Estimates, from a fitted model

Columns: ML-estimated enthalpy of formation [eV atom⁻¹]; ML-estimated mean atomic volume [Å³]
Rb3N (P63/mcm): 0.08 45.2
Ga2TcAgPbS8: -0.60 22.3
Zn2Sn: -0.01 20.9
Lu2Mg3Ga6H30: -0.11 12.03
Co2SiRh: -0.42 11.67
WH2: 0.11 7.35
Gd2CoN3: -1.2 13.32
MgZrSc4: -0.11 23.8